Surrogate-model predictions

* tetragonal Na2HgO2(001)/kesterite-type Cu2ZnSnS4(001): ML-predicted r²SCAN+rVV10 ideal work of separation (W_sep) 0.78 J/m²
* rhombohedral ScCl3(0001)/hexagonal MoS2(0001): ML-predicted r²SCAN+rVV10 ideal work of separation (W_sep) 0.22 J/m²
* hexagonal Nb2GaC(0001)/tetragonal TiGa3(001): ML-predicted r²SCAN+rVV10 ideal work of separation (W_sep) 4.41 J/m²
* cubic CaSe(100)/tetragonal AlInP2(001) [zincblende (100)]: ML-predicted r²SCAN+rVV10 ideal work of separation (W_sep) 0.86 J/m²